calcium gallium tin oxide Ca<sub>2</sub>Ga<sub>2</sub>Sn<sub>2</sub>O<sub>9</sub> (Pbcn, #60) by ML-r²SCAN -> m<sub>h</sub>* 6.4 mₑ